Rough figures, taken from calculations and perturbed at random.

Note on Mg_B-Mg_B in hexagonal BN (remark: Mg_B–Mg_B can rearrange into a lower defect): pair binding energy (positive = bound) for neutral pair from neutral constituents with approximate HSE06 is about 3.10 eV.
When Zn_Ga-Hᵢ in gallium phosphide (GaP) is treated with approximate HSE06, the pair binding energy (positive = bound) for E_F at midgap is 0.79 eV.
System: migration of the S interstitial in cubic yttrium aluminum oxide (Y₃Al₅O₁₂) (Ia3̄d, garnet, +2 charge state); functional: approximate r2SCAN; 3D migration barrier: 1.35 eV.
If approximate r2SCAN+rVV10 is used for P6/mmm ThNi2(10-10) on Pnma SrRuO3(010), the resulting ideal work of separation is 6.12 J/m^2.
Result for v_Ta-mediated Au_Ta diffusion in cubic Ta (Im3̄m, bcc), approximate r2SCAN level, activation energy of the diffusion coefficient: about 3.6 eV.
The approximate r2SCAN number for the change in band lineup (In₀.₂₅Ga₀.₇₅As minus GaAs) of Sc_Ga or Sc_In at the In₀.₂₅Ga₀.₇₅As/GaAs(001) interface (1.56×10¹⁴ per cm²) is 0.0 eV.
